Surrogate-model predictions for known or invented materials (not calculations)

Within ML-HSE06+SOC, In0.5Al0.0625Ga0.4375As0.75P0.25/Al0.5Ga0.5As0.25Sb0.75 on InP(001) (remark: this method failed a lab check) is found to have a hole barrier from the first layer into the second of -0.53 eV.

Within ML-HSE06+SOC, InAs0.5625P0.4375/Al0.5625Ga0.4375As on GaAs(001) (remark: this method failed a lab check) is found to have a hole barrier from the first layer into the second of 0.41 eV.

In0.25Ga0.75As0.8125P0.1875/InP on In0.375Al0.625As(001) was studied in ML-HSE06+SOC (remark: this method failed a lab check), where its hole barrier from the first layer into the second equals 0.42 eV.

Within ML-HSE06+SOC, the junction between InxGa1−xAs (x = 0.8125) and Al0.5Ga0.5As0.5Sb0.5 grown on InP(110) (remark: this method failed a lab check) is found to have a hole barrier from the first layer into the second of -0.04 eV.

Within ML-HSE06+SOC, Al0.875Ga0.125As0.5P0.5/GaAs0.5P0.5 on GaAs(001) (remark: this method failed a lab check) is found to have a hole barrier from the first layer into the second of -0.53 eV.

the junction between InxGa1−xAs (x = 0.5625) and In0.3125Al0.6875As0.3125Sb0.6875 grown on InAs(001) was studied in ML-HSE06+SOC (remark: this method failed a lab check), where its hole barrier from the first layer into the second equals -0.07 eV.

the junction between AlP1−xSbx (x = 0.375) and Si grown on Ge(001) was studied in ML-HSE06+SOC (remark: this method failed a lab check), where its hole barrier from the first layer into the second equals -0.01 eV.

GaAs0.5Sb0.5/InAs0.8125Sb0.1875 on InAs(001) was studied in ML-HSE06+SOC (remark: this method failed a lab check), where its hole barrier from the first layer into the second equals 0.23 eV.